LaPt2CoAl (I-4m2, #119) by ML-r2SCAN => bulk modulus 127 GPa
Sr2Zr2Al6AsRh (P2_1/m, #11), (Sr_Rh + Rh_Sr) defect complex, charge: 0 by ML-r2SCAN => energy to exchange two nearby atoms 3.59 eV